Estimated by a model fitted to DFT

According to ML-predicted r²SCAN+rVV10, rhombohedral Bi(0001) deposited on orthorhombic Na2PtO2(011) (remark: this method failed a lab check: work of separation) has an interface separation energy of 0.41 J/m2.

At the ML-predicted r²SCAN+rVV10 level, cubic Pb(100) deposited on cubic MgTe2(100) (remark: this method failed a lab check: work of separation) shows an interface separation energy of 0.44 J/m2.

At the ML-predicted r²SCAN+rVV10 level, R-3m CaCN2(01-12) on Fm-3m KH(100) shows an interface separation energy of 0.3 J/m2.

At the ML-predicted r²SCAN+rVV10 level, hexagonal C(0001) deposited on cubic LaCd(100) shows an interface separation energy of 1.14 J/m2.

According to ML-predicted r²SCAN+rVV10, cubic CaTe(100) deposited on tetragonal ZnF2(100) has an interface separation energy of 0.65 J/m2.

According to ML-predicted r²SCAN+rVV10, P-6m2 InSe(0001) on I-42m Ag2BaGeS4(110) has an interface separation energy of 0.35 J/m2.

At the ML-predicted r²SCAN+rVV10 level, tetragonal Pa(101) deposited on cubic Ir2P(100) shows an interface separation energy of 6.49 J/m2.

At the ML-predicted r²SCAN+rVV10 level, K-terminated KMgF3(001) covered by Li(110) (remark: this method failed a lab check: a work of adhesion's change between two substrates) shows a work of interfacial separation per unit area of 0.48 J/m2.

At the ML-predicted r²SCAN+rVV10 level, hexagonal NbSi2(0001) deposited on monoclinic CuAl(10-1) shows an interface separation energy of 2.99 J/m2.

According to ML-predicted r²SCAN+rVV10, rhombohedral RbLuO2(0001) deposited on orthorhombic Na2S5(110) has an interface separation energy of 0.42 J/m2.

At the ML-predicted r²SCAN+rVV10 level, orthorhombic KAuO2(010) deposited on cubic GaAs(110) shows an interface separation energy of 0.25 J/m2.

According to ML-predicted r²SCAN+rVV10, P-6m2 MoC(10-10) on P42/nmc ZrO2(001) (remark: this method failed a lab check: work of separation) has an interface separation energy of 1.27 J/m2.

At the ML-predicted r²SCAN+rVV10 level, P-62m TaN(10-10) on Fm-3m HoS(100) shows an interface separation energy of 2.47 J/m2.

At the ML-predicted r²SCAN+rVV10 level, La(111) on Li3PO4(110) (lithiophosphate structure) (remark: this method failed a lab check: a work of adhesion's change between two substrates) shows a work of interfacial separation per unit area of 0.71 J/m2.

According to ML-predicted r²SCAN+rVV10, cubic K2O(111) deposited on cubic SiGe(110) has an interface separation energy of 0.46 J/m2.

At the ML-predicted r²SCAN+rVV10 level, tetragonal NbPd3(101) deposited on cubic NbN(100) shows an interface separation energy of 3.06 J/m2.

At the ML-predicted r²SCAN+rVV10 level, Cmcm YGe3(010) on F-43m ZnTe(100) (remark: this method failed a lab check: work of separation) shows an interface separation energy of 1.57 J/m2.

According to ML-predicted r²SCAN+rVV10, cubic CoSi(100) deposited on cubic RuSe2(100) (remark: this method failed a lab check: work of separation) has an interface separation energy of 2.34 J/m2.

According to ML-predicted r²SCAN+rVV10, P-3m1 SiTe2(01-11) on Fm-3m Li2Se(111) (remark: this method failed a lab check: work of separation) has an interface separation energy of 0.22 J/m2.

At the ML-predicted r²SCAN+rVV10 level, R-3c LaAlO3(0001) on P2/c ScTaO4(010) shows an interface separation energy of 1.62 J/m2.

According to ML-predicted r²SCAN+rVV10, trigonal HfSe2(0001) deposited on rhombohedral ZnGeO3(0001) has an interface separation energy of 0.41 J/m2.

According to ML-predicted r²SCAN+rVV10, cubic Na(100) deposited on cubic FeNi3(111) has an interface separation energy of 1.45 J/m2.

At the ML-predicted r²SCAN+rVV10 level, cubic GdSb(100) deposited on cubic LaMg3(111) shows an interface separation energy of 1.91 J/m2.

According to ML-predicted r²SCAN+rVV10, Im-3m Nb(100) on F-43m GaP(110) (remark: this method failed a lab check: work of separation) has an interface separation energy of 3.48 J/m2.

According to ML-predicted r²SCAN+rVV10, C2/m NbSb2(20-1) on Pm-3m SrHg(111) has an interface separation energy of 1.42 J/m2.

At the ML-predicted r²SCAN+rVV10 level, SiO2(100) [I-42d] deposited on cubic Y2Ti2O7(110) shows an interface separation energy of 1.87 J/m2.

At the ML-predicted r²SCAN+rVV10 level, P63/mmc VP(10-10) on Fd-3m Ge(100) (remark: this method failed a lab check: work of separation) shows an interface separation energy of 1.76 J/m2.

According to ML-predicted r²SCAN+rVV10, hexagonal MoC(11-20) deposited on cubic PtIn2(110) has an interface separation energy of 2.42 J/m2.

According to ML-predicted r²SCAN+rVV10, R-3m Pt2Te3(0001) on P4/mmm K2PtCl4(100) (remark: this method failed a lab check: work of separation) has an interface separation energy of 0.17 J/m2.

At the ML-predicted r²SCAN+rVV10 level, orthorhombic SrSn(111) deposited on orthorhombic HfSi(110) shows an interface separation energy of 1.56 J/m2.

At the ML-predicted r²SCAN+rVV10 level, hexagonal Os(0001) deposited on rhombohedral KYS2(10-14) (remark: this method failed a lab check: work of separation) shows an interface separation energy of 1.3 J/m2.

According to ML-predicted r²SCAN+rVV10, cubic ZrRh3(111) deposited on cubic NdHg(111) has an interface separation energy of 3.24 J/m2.